Crystal & Space group & System & Functional & Remark & Result \\
\hline
Bi2Ni2Al3MgBO12 & Ccc2 & (010) face & ML-r2SCAN+rVV10 & - & valence band maximum below the vacuum level 5.47 eV \\
amorphous Si80B16Al4 oxide & - & - & ML-r2SCAN+rVV10 & a learned potential made the glass & ΔE_form -2.92 eV atom⁻¹ \\
HfAu4Al2 & P21/c & - & ML-r2SCAN meta-GGA & - & plasma frequency 3.57 eV \\
In7Na3Cs3BS15 & C2/m & - & ML-r2SCAN+rVV10 & - & shear modulus μ 16.4 GPa \\
non-crystalline Ca0.65Fe0.21Mg0.14 & - & - & ML-r2SCAN meta-GGA & a learned potential made the glass & ΔE_form 0.13 eV atom⁻¹ \\
WCu2O4 & I41/a & (211) face & an ML model of the study of adsorption in HSE06 (starting from r2SCAN's structures) & - & adsorption energy E_ads of H at the HSE06 level 0.36 eV \\
Ti3Hf2N5 & R-3m & - & ML-r2SCAN meta-GGA & - & E_form -1.91 eV atom⁻¹ \\
thallium(I) tellurite & P21/c & Cl-on-O substitution (Cl_O), under the most favorable growth conditions for the defect & ML-r2SCAN+rVV10 with HSE06 band edges & further charges may be stable & formation energy with the Fermi level at midgap 1.06 eV \\